Machine-learning estimates, not calculations

P42/mnm MgTa2O6(100) on I4/mmm Ca4P2O(001) was studied in ML-predicted r2SCAN+rVV10, where its work of separation equals 1.19 J/m². Within ML-predicted r2SCAN+rVV10, PbTiO3(100) (Pm-3m) with a LaCuOS(102) (P4/nmm) overlayer is found to have a work of separation of 1.5 J/m². NiF2(100) (P4_2/mnm) with an YSi(001) (Cmcm) overlayer was studied in ML-predicted r2SCAN+rVV10 (remark: this method failed a lab check: work of separation), where its work of separation equals 1.04 J/m². Within ML-predicted r2SCAN+rVV10, InP(111)B (F-43m) with an AlAs(111)A (F-43m) overlayer is found to have a work of separation of 2.44 J/m².